Neural-network predictions for possibly hypothetical materials:

Calculations on Ag1 Au4 Ca1 [F-43m] with ML-r2SCAN yield a bulk modulus of 108 GPa.
Calculations on bismuth on the oxygen site in InPO$_{4}$ (indium phosphate) [Cmcm] (at the defect's most favorable μ limit) with ML-r2SCAN with HSE06 band edges (remark: further charges may be stable) yield a formation energy with Fermi level in mid gap of 2.93 eV.
Calculations on monolayer SnSe on Pb(100) with ML-r2SCAN+rVV10 yield a unrelaxed work of separation of 0.48 J/m².
Calculations on Br5 I3 Lu2 Mo2 Te2 [P2$_{1}$/m] with ML-r2SCAN yield a static dielectric constant of 6.9.